Crystal  Symmetry  Method  Remark  Result
Ca(111) on AlN(11−20)  -  ML-r2SCAN+rVV10  this method failed a lab check  ideal work of separation 1.5 J/m2
orthorhombic RbBBr4  #62  ML-r²SCAN  -  electron band mass 0.8 m0